However they are worded, all statements below give machine-learned estimates of the named method's results, not calculations or measurements. Some random noise has been added.

If you need the pairwise binding energy for the 1NN complex of an adsorbed Na atom with a single W adatom in monolayer WS2 (remark: all defects neutral), ML-estimated HSE06 gives -0.2 eV.
The ML-estimated HSE06 prediction for the pair binding strength (energy by which the neutral pair lies below its separate neutral constituents) of a pair of adjacent defects in HfO2 (Pca21) comprising one C atom in place of a host O atom and Re occupying one Hf site is 2.61 eV.
In this work, the pair binding energy for GeO2 (P42/mnm) containing the Fe-on-Ge substitution and Bi occupying one O site as nearest neighbours (remark: all defects neutral) at the ML-estimated HSE06 level is 3.37 eV.
The association energy (energy released on pairing, with all species neutral) for a vacancy left by a missing O atom directly beside one As atom in place of a host O atom in hexagonal La2O3, according to ML-estimated HSE06, is 3.1 eV.
As for a defect pair in zinc-blende ZnSe with Re on the Zn sublattice next to the Mn_Zn substitutional defect, the pair binding strength (energy by which the neutral pair lies below its separate neutral constituents) with ML-estimated HSE06 comes out at 1.2 eV.
For a defect pair in monolayer MoSe2 with an adsorbed vanadium atom next to the O_Se substitutional defect (remark: all defects neutral), the defect-pair binding energy at the ML-estimated HSE06 level of theory is 0.8 eV.
System: an interstitial H atom adjacent to a single Cl interstitial in 3C-SiC; functional: ML-estimated HSE06; defect binding energy (pair and separate parts all uncharged, positive means bound): about 3.4 eV.
Within the ML-estimated HSE06 approximation, the neutral complex binding energy for the Mn_i defect and a single Li atom replacing Ce on neighbouring sites in fluorite CeO2 takes the value 4.7 eV.
System: the 1NN complex of one Ru atom in an interstitial position with Zr occupying one B site in BN (P63/mmc) (remark: all defects neutral); functional: ML-estimated HSE06; pair binding energy: 1.3 eV.
Method: ML-estimated HSE06; property: defect-pair binding energy (all species neutral, positive for attraction); structure: a complex of Au substituting for Cd and a vacant Cd site at nearest-neighbour separation in CdTe (F-43m); value: about -0.4 eV.
If you need the neutral-state binding energy for the nearest-neighbour pair of an extra B atom between lattice sites and a single Zn atom replacing Y in Y2O3, ML-estimated HSE06 gives about 5.9 eV.
Within the ML-estimated HSE06 approximation, the defect binding energy (pair and separate parts all uncharged, positive means bound) for the 1NN complex of F substituting for C with a single Mn interstitial in 3C-SiC takes the value 3.1 eV.
Here the pair binding energy (neutral charge states, negative if unbound) for a pair of adjacent defects in HfO2 (P21/c) comprising W at a site normally held by Hf and one C atom in place of a host O atom is given by ML-estimated HSE06 as 2.2 eV.
Applied to a defect pair in ZrO2 (P21/c) with one Pt atom in place of a host Zr atom next to the Au interstitial, ML-estimated HSE06 gives the binding energy (energy released when two neutral defects form a neutral pair) as about 1.22 eV.
With the ML-estimated HSE06 functional, the defect-defect binding energy for Bi on the Zn sublattice next to a single As atom replacing O in wurtzite ZnO (remark: all defects neutral) works out to 1.8 eV.
Q: What is the ML-estimated HSE06 pair stabilization energy (energy saved by combining two neutral defects into a neutral complex) for the As-on-S substitution immediately neighbouring one Co atom in an interstitial position in ZnS? A: 3.3 eV.
The value we adopt for the ML-estimated HSE06 binding energy (separated minus paired, all defects neutral) of a pair of adjacent defects in zinc-blende ZnS comprising an interstitial Nb atom and the Cr-on-Zn substitution is 2.38 eV.
